Learned estimates of DFT results for known or invented materials:

Calculations on Ca2Ir3O9 (P21, monoclinic) with ML-SCAN yield a net magnetization of 0.001 μB per atom.